# Surrogate-model predictions for real and hypothetical materials (not calculations)

## Al₂₈S₄₇Ag₂₅ glass
ML-r²SCAN+rVV10 results
remark: a learned potential made the glass
density: 4.2 g/cm³